At the ML-r2SCAN+rVV10 level, La2Pd2Sb(100) (P4/mbm) shows a tensile surface stress τ averaged over in-plane directions of 0.79 N/m.

At the ML-r2SCAN+rVV10 level, the (100) surface of NbI4 (C2/m) shows a tensile surface stress τ averaged over in-plane directions of 0.02 N/m.

At the ML-r2SCAN level, PbMn2O5(100) (P-1) shows a tensile surface stress τ averaged over in-plane directions of 0.52 N/m.

At the ML-r2SCAN level, Mg2Ta3In8Ni9(10-1) (P2/m) shows a tensile surface stress τ averaged over in-plane directions of 1.75 N/m.

According to ML-r2SCAN, Li3CaH5(100) (I4/mcm) has a tensile surface stress τ averaged over in-plane directions of 0.28 N/m.

According to ML-r2SCAN, Ca4Rh3C5(010) (C2/m) has a tensile surface stress τ averaged over in-plane directions of 0.54 N/m.

At the ML-r2SCAN+rVV10 level, the (001) surface of Pr3MnPd3 (P21/m) shows a tensile surface stress τ averaged over in-plane directions of 0.77 N/m.

According to ML-r2SCAN+rVV10, Sr2TiTe4(111) (Pbam) has a tensile surface stress τ averaged over in-plane directions of 0.22 N/m.

According to ML-r2SCAN, CaNi2B2(11-1) (C2/c) has a tensile surface stress τ averaged over in-plane directions of 1.27 N/m.

According to ML-r2SCAN, La9In3C2(0001) (P-3m1) has a tensile surface stress τ averaged over in-plane directions of 0.71 N/m.

At the ML-r2SCAN level, TiMnAs2(011) (C2) shows a tensile surface stress τ averaged over in-plane directions of 0.79 N/m.

According to ML-r2SCAN+U, MnHfF6(10-11) (R-3) has a tensile surface stress τ averaged over in-plane directions of 0.07 N/m.

According to ML-r2SCAN, Rh5InSi(112) (P4/mmm) has a tensile surface stress τ averaged over in-plane directions of 2.31 N/m.

At the ML-r2SCAN level, NaZn3Ag3Cl10(112) (P-1) shows a tensile surface stress τ averaged over in-plane directions of 0.09 N/m.

At the ML-r2SCAN level, LiErO2(101) (I41/amd) shows a tensile surface stress τ averaged over in-plane directions of 0.24 N/m.

According to ML-r2SCAN, Ga2Cr2N3(113) (C2/m) has a tensile surface stress τ averaged over in-plane directions of 1.41 N/m.

At the ML-r2SCAN+U level, Ni9O13(201) (C2/m) shows a tensile surface stress τ averaged over in-plane directions of 1.39 N/m.

According to ML-r2SCAN, Ti4Zn7Cu7Sb15(0001) (P-3m1) has a tensile surface stress τ averaged over in-plane directions of 0.59 N/m.

At the ML-r2SCAN level, Ti4CrN5(10-11) (R-3m) shows a tensile surface stress τ averaged over in-plane directions of -0.02 N/m.

According to ML-r2SCAN, the (01-12) surface of MnCo2Ga4 (R-3m) has a tensile surface stress τ averaged over in-plane directions of 1.54 N/m.

According to ML-r2SCAN, Ba3PbNb2O9(0001) (P-3m1) has a tensile surface stress τ averaged over in-plane directions of 0.81 N/m.

At the ML-r2SCAN level, the (11-22) surface of Ba3Sr5Cr2In10Au9 (P312) shows a tensile surface stress τ averaged over in-plane directions of 0.45 N/m.

At the ML-r2SCAN level, Ag2SnTe3Pb(100) (Pmm2) shows a tensile surface stress τ averaged over in-plane directions of 0.26 N/m.

At the ML-r2SCAN level, EuCd(110) (Pm-3m) shows a tensile surface stress τ averaged over in-plane directions of 0.39 N/m.

According to ML-r2SCAN, Nb5Ge3(10-10) (P63/mcm) has a tensile surface stress τ averaged over in-plane directions of 3.75 N/m.

According to ML-r2SCAN, C5O(130) (Cmmm) has a tensile surface stress τ averaged over in-plane directions of 0.44 N/m.

According to ML-r2SCAN, FeSb2Se4(001) (Pnma) has a tensile surface stress τ averaged over in-plane directions of 0.12 N/m.

According to ML-r2SCAN, TaCa2Ir(001) (P42/mmc) has a tensile surface stress τ averaged over in-plane directions of 0.77 N/m.

According to ML-r2SCAN+rVV10, the (110) surface of ScY3As4 (Cmmm) has a tensile surface stress τ averaged over in-plane directions of 0.44 N/m.

According to ML-r2SCAN, the (100) surface of Sr2Y3Pd2 (C2/m) has a tensile surface stress τ averaged over in-plane directions of 0.37 N/m.

At the ML-r2SCAN+U level, the (001) surface of Cu2La4O9 (P2/c) shows a tensile surface stress τ averaged over in-plane directions of 1.22 N/m.

At the ML-r2SCAN level, CrFe2NiB4(001) (Pmma) shows a tensile surface stress τ averaged over in-plane directions of 2.04 N/m.